Estimates, from a fitted model

# ML-estimated incompressibility [GPa]
H2Mg2O5Si: 70
NNbS: 150
Pr-In-Pt compound PrIn7Pt2: 79
Mo3Sb6.73Te0.27: 110
VCu3: 140
CaO6PdS2: 37
SrAgC (strontium silver carbide): 56
BiSbSSe2: 40